Estimates for ideal, clean interfaces

Q: What does estimated r2SCAN+rVV10 give for P4/nmm lanthanum fluorosulfide (101)/Fm3̄m germanium telluride (100)?
A: The interfacial work of separation is 0.99 J/m2.

Q: What does estimated r2SCAN+rVV10 give for Fm3̄m copper(110)/Fd3̄m NdPt₂(110)?
A: The interfacial work of separation is 3.22 J/m2.

Task: estimate the estimated r2SCAN+rVV10 result for P6₃/mmc Ti₂AlN(101̄0)/Fm3̄m scandium arsenide (100).
Answer: interfacial work of separation 1.16 J/m2

Q: What does estimated r2SCAN+rVV10 give for the titanium disilicide (010) (C54 structure)/antimony(0001) interface (remark: this method has passed no lab check, and failed one on pairs that react)?
A: The interfacial work of separation is 0.96 J/m2.

Task: estimate the estimated r2SCAN+rVV10 result for C2/m NbAs2(20-1) on Pnma GeS(100) (remark: this method failed a lab check: work of separation).
Answer: interfacial work of separation 0.6 J/m2

Task: estimate the estimated r2SCAN+rVV10 result for P63/mmc Ti3SiC2(10-12) on Imma Zn2SnO4(001) [spinel (100)] (remark: this method failed a lab check: work of separation).
Answer: interfacial work of separation 2.14 J/m2

Task: estimate the estimated r2SCAN+rVV10 result for the Ti-terminated titanium diboride (0001) (aluminium diboride type)/titanium aluminide (101) interface (remark: this method has passed no lab check, and failed one on pairs that react).
Answer: interfacial work of separation 4.25 J/m2

Q: What does estimated r2SCAN+rVV10 give for Pd(111) on TaN-ended TaN(10−11) (tungsten carbide structure) (remark: this method has passed no lab check, and failed one on pairs that react)?
A: The interfacial work of separation is 3.65 J/m2.

Q: What does estimated r2SCAN+rVV10 give for P63/mmc Os(0001) on P4/mmm TiAl(101)?
A: The interfacial work of separation is 5.85 J/m2.

Task: estimate the estimated r2SCAN+rVV10 result for Fm3̄m potassium iodide (100)/P2/c scandium niobate (110).
Answer: interfacial work of separation 0.35 J/m2

Q: What does estimated r2SCAN+rVV10 give for P2₁/m Nb₂Se₃(101̄)/Fm3̄m lanthanum dihydride (111)?
A: The interfacial work of separation is 1.48 J/m2.

Q: What does estimated r2SCAN+rVV10 give for P6₃/mmc Mo₂GaC(0001)/Fm3̄m thorium mononitride (111)?
A: The interfacial work of separation is 3.67 J/m2.

Q: What does estimated r2SCAN+rVV10 give for R-3c TeO3(10-11) on P42/mnm MgSb2O6(001)?
A: The interfacial work of separation is 1.89 J/m2.

Task: estimate the estimated r2SCAN+rVV10 result for Fd3̄m YIr₂(100)/P2₁/c lanthanum disilicate (011) (remark: this method failed a lab check: work of separation).
Answer: interfacial work of separation 2.18 J/m2

Task: estimate the estimated r2SCAN+rVV10 result for I4/mmm In(110) on Pm-3m HoTl(100).
Answer: interfacial work of separation 2.1 J/m2

Q: What does estimated r2SCAN+rVV10 give for R3̄m diyttrium carbide (0001)/R3̄m Ba₃As₂O₈(0001) (remark: this method failed a lab check: work of separation)?
A: The interfacial work of separation is 0.52 J/m2.

Task: estimate the estimated r2SCAN+rVV10 result for Fm3̄m copper(100)/Pm3̄m NdZn(110).
Answer: interfacial work of separation 2.6 J/m2

Task: estimate the estimated r2SCAN+rVV10 result for I41md NbAs(001) on P6/mmm NdGa2(10-11).
Answer: interfacial work of separation 3.22 J/m2

Task: estimate the estimated r2SCAN+rVV10 result for the yttrium orthoaluminate (001) (orthorhombic perovskite type)/aluminum(001) interface (remark: this method failed a lab check: a work of adhesion's change between two substrates).
Answer: interfacial work of separation 1.45 J/m2

Task: estimate the estimated r2SCAN+rVV10 result for P6₃/mmc titanium aluminum carbide 312 (0001)/P6̄m2 tungsten carbide (101̄1).
Answer: interfacial work of separation 4.87 J/m2

Task: estimate the estimated r2SCAN+rVV10 result for I-4 Ti3Ge(110) on P4/mmm K2PdCl4(100) (remark: this method failed a lab check: work of separation).
Answer: interfacial work of separation 1.31 J/m2

Task: estimate the estimated r2SCAN+rVV10 result for P4/mmm Sr₂Nb₅O₉(001)/I4̄2d magnesium germanium phosphide (001) (remark: this method failed a lab check: work of separation).
Answer: interfacial work of separation 1.29 J/m2

Task: estimate the estimated r2SCAN+rVV10 result for P42/mnm MoO2(100) on P63/mmc Pr(0001).
Answer: interfacial work of separation 3.22 J/m2

Q: What does estimated r2SCAN+rVV10 give for Pm3̄m ZrIr₃(110)/Fm3̄m PtIn₂(110)?
A: The interfacial work of separation is 3.26 J/m2.